formula, symmetry, system, method, remark, result
KBa3CeMgCd4As7, R3m, -, ML-DFT-r2SCAN, -, high-frequency dielectric constant ε_∞ (r2SCAN) 11.0
Ba3 Cd2 Ce1 Co2 O13, "P4_122, No. 91", "pair of Ce_Cd and Cd_Ce antisite defects, charge: 0", ML-DFT-r2SCAN, -, formation energy of a close antisite pair 0.59 eV
AgGaSiS4, P-1, -, ML-r²SCAN and r²SCAN+rVV10, -, total (electronic + ionic) dielectric constant 7.8
B4 Fe2 Ti3 V1, "R32, No. 155", -, ML-DFT-PBEsol, -, E_f -0.74 eV/atom
P1 Ru1 Ta1, "Pnma, No. 62", (210) surface, ML-DFT-r2SCAN, -, surface formation energy 2.06 J/m²
orthorhombic inverse perovskite Sr3SiO (010) on orthorhombic Si2CN4 (100), -, -, ML-r²SCAN+rVV10, this method failed a lab check, work of separation 1.78 J/m²
orthorhombic AuSn4 (010)/NaCl-type cupric oxide (100), -, -, ML-r²SCAN+rVV10 with HSE06 band edges, this method failed a lab check, n-type barrier height 0.87 eV
C1 O3 Zn1, "R-3c, No. 167", -, ML-DFT-r2SCAN, -, hole effective mass m_h* 1.92 mₑ
S4 Ti3, "C2/m, No. 12", "vacancy-mediated S self-diffusion, path: the easiest", ML-r²SCAN+rVV10 on a learned potential's paths, -, barrier height for migration 1.83 eV
C28H24N2O2Cd, "C2, No. 5", -, ML-DFT-HSE06, -, estimated electronic band gap 3.77 eV
La in Mo at 600 K, -, -, ML-DFT-r2SCAN, -, Gibbs free energy of grain boundary segregation -2.16 eV
"amorphous Sn–Ge–P–Se (13 at.% Sn, 10 at.% Ge, 6 at.% P and 71 at.% Se)", -, -, ML-DFT-r2SCAN, a learned potential made the glass, low-frequency dielectric constant 11.0
C10H20N6OsO8S2, P-1, -, ML-r²SCAN+rVV10, -, hole effective mass m_h* 15.5 mₑ
C4 F6 O4 Pt1, "P-1, No. 2", -, ML-r²SCAN+rVV10 and HSE06, -, total (electronic + ionic) dielectric constant 3.62
"hexagonal Zr5Ge3 (10-10)/ferroelectric orthorhombic hafnium oxide (100), lattice match 2", -, -, ML-r²SCAN+rVV10 with HSE06 band edges, this method failed a lab check, n-type barrier height 1.38 eV
rhombohedral calcium carbonate (10-14)/chalcopyrite CuBS2 (101) junction, -, -, ML-r²SCAN+rVV10 with HSE06 band edges, -, valence band offset (CaCO3 relative to CuBS2) -2.76 eV
Au(111) on ZnF2(100) (rutile structure), -, -, ML-r²SCAN+rVV10 with HSE06 band edges, -, n-type barrier height 1.29 eV
Ti3V2Sb3N, P63/mcm, (11-22) surface, an ML model of the study of adsorption in HSE06 (starting from r²SCAN's structures), -, HSE06 adsorption energy of N -1.48 eV
Cmcm TlI(001) on P-4m2 AlGaAs2(100) [zincblende (110)], -, -, ML-r²SCAN+rVV10, this method failed a lab check, work of separation 0.56 J/m²
thallium (0001) contact to single-layer zirconium disulfide, -, -, ML-r²SCAN+rVV10 with HSE06 band edges, this method failed a lab check, n-type barrier height 0.28 eV
P2 Pd3 S8, "P-3m1, No. 164", Ge on the S site (Ge_S), ML-r²SCAN+rVV10 with HSE06 band edges, further charges may be stable, donor level (0/+1) above E_v 0.97 eV
Cs4 O3 Pb1, "P2_1, No. 4", -, ML-DFT-r2SCAN, without LO-TO splitting, top zone-centre optical mode 481 cm⁻¹
Sb8As8Se9, C2/m, -, ML-DFT (LDA), -, modulus of elasticity in shear 19.3 GPa
C14H22Cd2N6F12, "P-1, No. 2", -, ML-DFT-HSE06, -, estimated electronic band gap 5.99 eV